A fitted model's guesses for known or invented materials.

ML-r2SCAN+rVV10 on a learned potential's paths predicts that Ga vacancy (V_Ga) diffusion in monoclinic Nd4Sc3Cd12Ga9S36 in P21/c (ion charge: 2, path: the easiest) has a migration energy of 1.38 eV.

ML-HSE06 on a learned potential's paths gives Ca vacancy (V_Ca) diffusion in tetragonal CaSiMoO5 in I41/amd (ion charge: 2, path: the easiest) a migration energy of 1.92 eV.